Approximate values: calculated results with some random noise added.

The entry for a substitutional beryllium impurity at the aluminum site next to a substitutional magnesium impurity at the aluminum site (Be_Al–Mg_Al) in wurtzite AlN records the approximate DFT-HSE06 E_b for Fermi energy at the valence band edge (positive means attraction) as about 0.2 eV.
If you need the n-type Schottky barrier height for Re(0001)/SrF2(110), approximate r²SCAN+rVV10 with HSE06 band edges gives about 3.69 eV.
Evaluating the E_b for neutral defects (positive means attraction) for a substitutional magnesium impurity at the titanium site next to a vacancy on the strontium sublattice (Mg_Ti–V_Sr) in tetragonal SrTiO3 (No. 140) (remark: sensitive to the host's soft mode; the perfect host can distort, which the reference lacks; the host may rearrange around Mg_Ti–v_Sr(0); the host may rearrange around Mg_Ti(0); the host may rearrange around v_Sr(0)) with approximate DFT-HSE06 gives 0.3 eV.
If you need the lowest energy found relative to the nearest-neighbour configuration for defects 4.74 Å apart in charge state +1 for a substitutional fluorine impurity at the oxygen site next to a substitutional titanium impurity at the hafnium site (F_O–Ti_Hf) in HfZrO4 (No. 7, an ordered alloy), approximate DFT-r2SCAN gives about 0.3 eV.
System: a substitutional zinc impurity at the gallium site next to interstitial lithium (Zn_Ga–Li_i) in monoclinic Ga2O3; functional: approximate DFT-r2SCAN; E_b for Zn_Ga[-] + Li_i[+] -> (Zn_Ga–Li_i)[0] (positive means attraction): about 0.46 eV.
We report the approximate r²SCAN+rVV10 energy per unit area to separate the interface into unrelaxed slabs for 1L SnS2 in contact with Cu(100) (remark: the sheet didn't stay whole) as about 4.24 J/m^2.
For the n-type Schottky barrier height of Fddd TiGe2(111) on Cmc21 K2Se3(110) (remark: this method failed a lab check: a barrier's change between two metals on one substrate), approximate r²SCAN+rVV10 with HSE06 band edges yields 0.98 eV.
Based on approximate DFT-r2SCAN, the migration energy along [0 0 1] for migration of the iron interstitial in polar orthorhombic HfO2 (q=+3, unpaired electrons: 1) (remark: If the spin changes on the way, to 5 unpaired electrons, the barrier in r2SCAN could be as low as 2.20 eV; If the spin changes on the way, to 5 unpaired electrons, the barrier in HSE06 could be as low as 2.04 eV; If the spin changes on the way, to 3 unpaired electrons, the barrier in r2SCAN in the smaller cell could be as low as 2.30 eV) is estimated at about 3.13 eV.
This section concerns the nitrogen–vacancy pair (N_Ge–V_Ge) in diamond-cubic Ge, whose E_b for Fermi energy at the valence band edge (positive means attraction) in approximate DFT-HSE06 is 1.69 eV.
Here the conduction band discontinuity ΔE_c (positive if higher in the second layer) for the Ca0.5Ba0.5TiO3/SrGe0.75Hf0.25O3 interface grown on Ba0.5Ca0.5TiO3(001) (remark: this method failed a lab check: barrier for electrons) is given by approximate dielectric-dependent hybrid + spin-orbit coupling as 0.8 eV.
Question: For PtSSe/MgPSe3 bilayer, what is the conduction band discontinuity ΔE_c (positive if higher in the top layer) in approximate r²SCAN+rVV10 with HSE06 band edges? Answer: -0.2 eV.
Turning to AlAs on GaAs(001) with F incorporated interstitially at the interface (0.78×10¹⁴ per cm²), the approximate DFT-r2SCAN interfacial segregation energy relative to bulk AlAs amounts to -0.12 eV.
For F as an interstitial at the interface of Ge on Si(110) (1.59×10¹⁴ per cm²), the transfer energy from bulk Si to bulk Ge expected from approximate DFT-r2SCAN is 0.06 eV.
The approximate DFT-HSE06 prediction for the E_c − ε(-/0) of a substitutional chlorine impurity at the selenium site next to a substitutional chlorine impurity at the selenium site (Cl_Se–Cl_Se) in 2H-WSe2 is about 0.3 eV.
The approximate DFT-r2SCAN energy on the substitutional site in the fifth atomic layer of Si relative to the main interface site for In in place of Ge or Si at the interface of Si0.75Ge0.25 on Si(110) (1.19×10¹⁴ per cm²) (remark: the alloy is an ordered stand-in) is 0.1 eV.
With exchange and correlation described by approximate PBE0, the ε(0/+) − E_v for a substitutional fluorine impurity at the oxygen site (F_O) in HfZrO4 (No. 7, an ordered alloy) is 5.88 eV.
Approximate DFT-HSE06 valence band discontinuity ΔE_v (positive if higher in In0.5Ga0.5As) for the In0.5Ga0.5As/InP(001) interface: 0.45 eV.
